Machine-learning estimates, not calculations

At the ML-estimated r2SCAN+rVV10 level, praseodymium hexaboride (111) (Pm3̄m) on molybdenum disulfide (0001) (R3m) (remark: this method failed a lab check: work of separation) shows a work of separation of 0.42 J/m².